A fitted model's guesses for possibly hypothetical materials

We ran ML-r2SCAN+rVV10 on the neutral V_O defect in Al4SnO7 [Pmn21, orthorhombic] (O-rich) and found that its energy of formation is 5.90 eV.
We ran ML-DFT (r2SCAN) on the (11-1) surface of Be2P2O7 [C2/c] (from the bulk band edges) and found that its ionization energy is 9.19 eV.
We ran ML-r2SCAN+rVV10 on the cubic Na(111)/tetragonal NbIr(100) interface, coincidence cell 4 (remark: this method failed a lab check) and found that its work of separation W_sep is 1.70 J/m^2.
When C and Cl on each other's sites in C15H8Cl4N2O [P-1] (charge: 0) is calculated with ML-DFT (r2SCAN), the formation energy of a pair of neighbouring anti-site defects is 3.01 eV.
When vacancy-mediated P self-diffusion in Ag2Zr(PO4)2 [P-3, trigonal] (ion charge: 2, path: the easiest) is calculated with ML-HSE06 on a learned potential's paths, the activation barrier for hopping is 1.86 eV.
We ran an ML model of a dielectric-dependent hybrid + SOC on AgNbO3/Ba0.5Pb0.5TiO3 on Ba0.5Ca0.5ZrO3(001) (remark: this method failed a lab check) and found that its conduction band offset (second layer relative to the first layer) is 0.34 eV.
When a (100) slab of LaAs3O9 [C2/c, monoclinic] (from the bulk band edges) is calculated with ML-hybrid DFT (HSE06), the ionization energy is 9.23 eV.
We ran ML-r2SCAN+U on KV3Si6O17 [C2/m, monoclinic] and found that its predicted energy band gap is 1.42 eV.
We ran ML-r2SCAN+rVV10 on a (010) slab of SrTl5ZnMo2O13Cl5 [P-1, triclinic] and found that its ionization energy is 7.61 eV.
We ran ML-r2SCAN+U on Fe3PaO6 [P-1, triclinic] and found that its m_e* is 9.5 m0.
We ran ML-r2SCAN+rVV10 on non-crystalline silicon aluminum boron titanium oxide (Si0.62Al0.27B0.07Ti0.04O1.83) (remark: a learned potential made the glass) and found that its ρ is 2.39 g/cm3.
We ran ML-r2SCAN+rVV10 on monolayer GaTe on ZrSiS and found that its unrelaxed W_sep is 0.29 J/m^2.
When non-crystalline SiAlBON (22.6 at.% Si, 9.6 at.% Al, 6.1 at.% B, 47.5 at.% O and 14.2 at.% N) is calculated with ML-r2SCAN+rVV10 (remark: a learned potential made the glass), the ρ is 2.51 g/cm3.
When AgAl5Te8 [P-42m, tetragonal] is calculated with ML-r2SCAN+rVV10, the predicted energy band gap is 1.23 eV.
When the hexagonal CaP(10-10)/trigonal HfS2(0001) heterojunction, coincidence cell 2 is calculated with ML-r2SCAN+rVV10 with HSE06 band edges, the valence band offset (film relative to the substrate) is 1.24 eV.
We ran ML-DFT (r2SCAN) on Pr2Co5B2 [P3m1, trigonal] and found that its free-carrier plasma frequency is 1.70 eV.